Learned estimates of DFT results for known or invented materials (not first-principles results):

ML-r²SCAN+rVV10 run on Tb5Se6 (C2/m), (010) surface finished: work function = 2.88 eV